According to ML-r²SCAN+rVV10, the NiSi2(111)–1L-ZrSe3 interface has an unrelaxed work of separation W_sep of 0.99 J m-2.
According to ML-HSE06, the (100) surface plane of ZnTa2N4 (zinc tantalum nitride) (space group Cmcm) (from the bulk band edges) has an ionization potential (IP) of 6.11 eV.
According to ML-r²SCAN, a-SiO2/(Ga,C)O_x/a-HfO2 (Ga:C = 75:25 in the interlayer) (remark: a learned potential made the glass; this method failed a lab check; the HfO2 is largely crystalline) has a threshold voltage shift of 0.055 V.
According to ML-r²SCAN, amorphous W55Pd42Zr3 (remark: a learned potential made the glass) has an E_form of 0.25 eV atom⁻¹.
At the ML-r²SCAN level, Y2Si (yttrium silicide) (space group Cmcm) shows a predicted E_g of 0.00 eV.
According to ML-r²SCAN+U and HSE06, gallium fluoride (space group C2/c) has an ε(0) of 5.72.
At the ML-RPBE level, the (510) surface of V3GeSb2 (space group Cmcm) shows a ΔE_NH3* (RPBE) of -0.90 eV.
At the ML-r²SCAN+rVV10 level, P4/mmm TiAlN2(001) [rock salt (100)] on R-3m CuAlO2(01-12) (remark: this method failed a lab check) shows an interface separation energy of 1.81 J m-2.
According to ML-r²SCAN+rVV10, amorphous Ge19Ga25Te56 (remark: a learned potential made the glass) has a Young's modulus of 29.2 GPa.
According to ML-r²SCAN+rVV10 with HSE06 band edges, the GaAs(110)/Zn2SnO4(100) [spinel (110)] heterojunction has a barrier height for holes going from GaAs to Zn2SnO4 of 2.25 eV.
According to ML-r²SCAN with HSE06 band edges, a C_N center in C20H26CuN4O8 (space group P-1) (remark: further charges may be stable) has an ε(1+/0) − E_v of 0.98 eV.
At the ML-r²SCAN level, ErNbO4 (space group C2/c) shows an ε(0) of 19.8.